Machine-learning estimates, not calculations

According to surrogate r2SCAN+rVV10, Fd-3m YRh2(110)/Fm-3m ZrB12(110) has a work of separation of 4.79 J/m2.